orthorhombic intermetallic ZrRh2Ga3 (110) (Cmcm) | ML-r²SCAN | surface energy per unit area: 1.48 J m-2
monoclinic NiRbCsBrO6 (C2/m) | ML-r2SCAN+U | electron effective mass m*: 11.0 m_0
tetragonal intermetallic Ti2WGa (001) (P4/mmm) | ML-r2SCAN+rVV10 | work function φ: 4.22 eV
monoclinic ordered Fr2Na0.5Li0.5RhF6 (P21) | ML-HSE | optical dielectric constant: 2.42